Rough figures, taken from calculations and perturbed at random.

As for N on O's site next to Si on Sc's site in cubic Sc2O3 (Ia-3), the metastable (−1/−2) double acceptor level below the conduction band with approximate HSE06 comes out at about 0.8 eV.
The approximate HSE06 prediction for the metastable (+1/0) donor level below the conduction band of a pair made of a substitutional Te impurity at the P site and the H interstitial in gallium phosphide GaP is 2.5 eV.
The entry for a pair made of the N interstitial and the N interstitial in monoclinic HfO₂ (#14) records the approximate HSE06 metastable (+4/+3) transition level below the conduction band as about 4.1 eV.
Applied to a pair made of a substitutional Sn atom and the Si self-interstitial in Si, approximate HSE06 gives the metastable (+2/+1) double donor level below the conduction band as 0.21 eV.
Turning to Sc on Ga's site next to interstitial Ga in wurtzite GaN (P63mc) (remark: Sc_Ga–Ga_i(+1) has rearranged away from the named sites; the host may rearrange around Sc_Ga–Ga_i(0)), the approximate HSE06 metastable (+1/0) donor level below the conduction band amounts to about -0.13 eV.
The entry for La on Hf's site next to Sc on Hf's site in monoclinic HfO2 (P21/c) records the approximate HSE06 metastable (−1/−2) double acceptor level below the conduction band as 4.31 eV.
Estimated metastable (−4/−5) transition level below the conduction band for B on Be's site next to a vacancy of O in wurtzite BeO (P63mc) (remark: B_Be–v_O(-5) can rearrange into a lower defect; B_Be–v_O(-5) is lower with its parts further apart; some electrons of B_Be–v_O(-5) may be the host's own; B_Be–v_O(-5) may not be converged; B_Be–v_O can rearrange into a lower defect) (approximate HSE06): about 0.8 eV.
For a system consisting of a pair made of a substitutional Y impurity at the Hf site and the Cu interstitial in baddeleyite-type HfO₂, the approximate HSE06 metastable (0/−1) acceptor level below the conduction band is 0.3 eV.
The entry for a pair made of a substitutional Mg impurity at the Ti site and a substitutional Na impurity at the Sr site in tetragonal O₃SrTi (#140) (remark: sensitive to the host's soft mode; the perfect host can distort, which the reference lacks) records the approximate HSE06 metastable (−2/−3) triple acceptor level below the conduction band as 3.3 eV.
With the approximate HSE06 functional, the metastable (0/−1) acceptor level below the conduction band for a pair made of a substitutional Ge impurity at the Zr site and a substitutional Ge impurity at the Zr site in monoclinic O₂Zr works out to 1.4 eV.
Our approximate HSE06 estimate of the metastable (+1/0) donor level below the conduction band for a pair made of a substitutional As impurity at the Te site and a substitutional P impurity at the Te site in cadmium telluride CdTe (remark: a lower state of As_Te–P_Te(+1) may be missing) is 0.93 eV.
The approximate HSE06 prediction for the metastable (+1/0) donor level below the conduction band of a pair made of a substitutional O impurity at the N site and a vacant N site in β-N₄Si₃ is 3.3 eV.
